ML estimates for materials that may not exist

crystal  theory  remark  result
non-crystalline Si34.6Ti5.2O21.7N38.6  ML-r2SCAN+rVV10  a learned potential made the glass  E 180 GPa
amorphous Ga25Ge25Te50  ML-r2SCAN+rVV10  a learned potential made the glass  mass density 5.39 g/cc